Estimated by a model fitted to DFT

Task: estimate the ML-estimated r²SCAN+rVV10 result for Fm-3m NaCl (110) covered by P4/mbm Nb3Si2 (110) (remark: this method failed a lab check: work of separation).
Answer: work of separation (WoS) 0.72 J m-2

Task: estimate the ML-estimated r²SCAN+rVV10 result for Pmn2_1 Ag3PS4 (100) covered by Fm-3m TiN (100) (remark: this method failed a lab check: work of separation).
Answer: work of separation (WoS) 0.89 J m-2

Q: What does ML-estimated r²SCAN+rVV10 give for R-3c Ni3C(01-12) on I-42d CuGaSe2(110) (remark: this method failed a lab check: work of separation)?
A: The work of separation (WoS) is 2.12 J m-2.

Task: estimate the ML-estimated r²SCAN+rVV10 result for I-42d AgGaTe2(101) on I4/mmm Ca4Sb2O(001).
Answer: work of separation (WoS) 0.52 J m-2

Q: What does ML-estimated r²SCAN+rVV10 give for P6_3mc CdS (0001)B covered by R-3m PdCoO2 (0001) (remark: this method failed a lab check: work of separation)?
A: The work of separation (WoS) is 2.73 J m-2.

Task: estimate the ML-estimated r²SCAN+rVV10 result for I-42d CuAlS2 (110) covered by Ama2 Sr2SnS4 (100).
Answer: work of separation (WoS) 0.8 J m-2

Q: What does ML-estimated r²SCAN+rVV10 give for P6_3/mmc Re (10-11) covered by Fm-3m Pt (111)?
A: The work of separation (WoS) is 6.19 J m-2.

Task: estimate the ML-estimated r²SCAN+rVV10 result for Fm-3m LaH2 (110) covered by Pm-3m ScPt3 (111).
Answer: work of separation (WoS) 2.19 J m-2